Learned estimates of DFT results for materials that may not exist (not calculations):

Compound, Symmetry, Theory, Remark, Result
Mg4C7Ge6, "Im-3m, No. 229", ML-r²SCAN, -, plasma frequency 2.77 eV
hexagonal Sc2O2S(0001) deposited on cubic CeO2(111), -, ML-r2SCAN+rVV10 with HSE06 band edges, -, valence offset (film less substrate) 1.45 eV
amorphous Si18Ga10Te72, -, ML-HSE06, a learned potential made the glass, predicted gap without tail states 1.53 eV
Y4Pb3F18, "Pnna, No. 52", ML-r²SCAN, -, static permittivity 17.2